Machine-learning estimates, not calculations

When Mn atom at an interstitial site with charge +2 in AlN in P63mc (wurtzite) is calculated with ML-predicted r2SCAN, the migration barrier is 1.97 eV.